Calculated results with some random noise added

crystal & space group & system & method & remark & result \\
\hline
bulk 2H-MoS2 & - & N_S-Ti_Mo pair & approximate HSE06 & - & thermodynamic charge transition level (-1/-2) from the valence band 0.97 eV \\
diamond cubic Si & Fd-3m & Ge on Si's site next to Se on Si's site & approximate HSE06 & - & binding energy (positive if they attract) (between neutral defects) -0.05 eV \\
bixbyite In2O3 & - & Zn on In's site next to interstitial F & approximate HSE06 & Zn_In–F_i(+1) can rearrange into a lower defect; Zn_In–F_i(0) can rearrange into a lower defect; the host may rearrange around Zn_In–F_i(0); Zn_In–F_i can rearrange into a lower defect & +1/0 level relative to the VBM 0.78 eV \\
monoclinic HfO2 & P21/c & first-neighbour pair formed by Ta on the Hf sublattice and the Ba-on-Hf substitution & approximate HSE06 & - & complex binding energy for total charge -2 0.2 eV \\